Rough figures, taken from calculations and perturbed at random.

Applied to Mg on Ga's site next to a vacancy of P in zinc-blende GaP (F-43m) (remark: v_P can rearrange into a lower defect), approximate HSE06 gives the binding energy (positive if they attract) (Mg_Ga(-1) + v_P(+1) → Mg_Ga–v_P(0)) as about 0.97 eV.
If you need the hole barrier from the lower sheet into the upper for a WTe2/PtSeTe van der Waals heterostructure (remark: this method failed a lab check: barrier for holes), approximate r2SCAN+rVV10 with HSE06 band edges gives about 0.4 eV.
The approximate r2SCAN data give the migration barrier (in all three dimensions) for vacancy-assisted diffusion of substitutional chlorine on oxygen sites in zircon-type ZrSiO4 (No. 141, 3+ charge state) as about 2.89 eV.
The approximate r2SCAN (Ansatz, on a learned potential's structure, grain ang: 16, mesh ang: 48, relaxed ang: 11) segregation energy per defect for a (20-21) grain boundary in ruthenium with sulfur filling interstice 1 and oxygen replacing the host atom at the open site is -1.40 eV.
The value we adopt for the approximate r2SCAN with HSE06 band edges hole barrier of C49-TiSi2 on N-terminated diamond(110) (remark: this method failed its lab check) is 2.5 eV.
